Machine-learning estimates, not calculations

monoclinic HfO2, N substituting for O next to N in place of one O atom
functional: ML-predicted HSE06
energy released by the reaction N_O(+1) + N_O(+2) → N_O–N_O(+3): 3.45 eV

BAs (F-43m), Te_int [+1], zinc-blende
functional: surrogate r2SCAN
migration barrier: 1.86 eV

zinc-blende CdTe, complex of substitutional chlorine on the tellurium sublattice and substitutional lithium on the cadmium sublattice
functional: ML-predicted HSE06
complex binding energy with E_F at mid-gap: 0.66 eV

SnO2 (P42/mnm), I interstitial, q = -1, rutile
functional: ML-predicted r2SCAN
hopping barrier for long-range diffusion: 0.56 eV

TaC (Fm-3m), vacancy-mediated arsenic diffusion, rock-salt, on C's site, paired with a vacancy of C
functional: ML-r2SCAN
diffusion barrier: 4.37 eV

α-Al2O3 (R-3c), In occupying one Al site directly beside a single Cl atom replacing O
functional: ML-HSE06
binding energy for E_F pinned at the valence band's top: 0.09 eV

crystalline InGaZnO4, with Ga and Zn ordered in rows, extra, interstitial F atom beside B at a Zn site
functional: surrogate HSE06
binding energy (positive if they attract) (B_Zn(+1) + F_i(-1) → B_Zn–F_i(0)): 0.83 eV

wurtzite GaN (P63mc), P substituting for N next to a Re_Ga substitution
functional: estimated HSE06
complex binding energy, P_N(0) + Re_Ga(+3) → P_N–Re_Ga(+3): 0.26 eV

beta-Ga2O3 (C2/m), Al_Ga substitution paired with substitutional Fe on the Ga sublattice
functional: surrogate HSE06
energy gain upon Al_Ga(0) + Fe_Ga(-1) → Al_Ga–Fe_Ga(-1): 0.01 eV

bixbyite In2O3, one Zn atom in place of a host In atom in the first coordination shell of an interstitial N atom
functional: ML-HSE06
remark: shallow levels aren't counted
location of ε(+2/+1) above the valence band edge: 0.96 eV

orthorhombic Si2N2O, Zn on Si's site next to Zn on Si's site
functional: ML-HSE06
remark: shallow levels aren't counted
ε(-1/-2) referenced to the valence band edge: 1.88 eV

bcc Mo, substitutional Nb on the Mo sublattice diffusing with a Mo vacancy
functional: estimated r2SCAN
activation energy for migration: 1.49 eV